Machine-learning estimates for possibly hypothetical materials

## Ag2MgGeS4 [Pc]
ML-r2SCAN results
high-frequency dielectric constant: 5.62

## Ni8Fe2VO12 [C2/m]
ML-HSE06 results
high-frequency dielectric constant: 5.28